Surrogate-model predictions

[ML-HSE06] monoclinic HfO2 in P21/c, In on Hf's site next to interstitial O: neutral complex dissociation energy = 0.9 eV
[ML-predicted HSE06] 4H-SiC, Sb_C-Co_i pair (remark: shallow levels aren't counted): transition level above valence band (+3/+2) = 0.06 eV
[ML-HSE06] monoclinic ZrO2, lithium replacing a zirconium atom next to substitutional silicon on the zirconium sublattice (remark: shallow levels aren't counted): ε(0/-1) above the valence band maximum = 1.08 eV
[ML-estimated HSE06] α-Al2O3, Lu_Al-Zn_Al pair (remark: shallow levels aren't counted): E(+2/+1) − E_VBM = 0.09 eV
[surrogate HSE06] silicon, S on the Si sublattice and substitutional Ag on the Si site on neighbouring sites (remark: shallow levels aren't counted): E(+1/0) − E_VBM = 0.41 eV